Approximate values from a learned model for materials that may not exist.

[ML-r²SCAN+rVV10] PaRuI6 (P-31m): predicted minimum direct band gap = 0.68 eV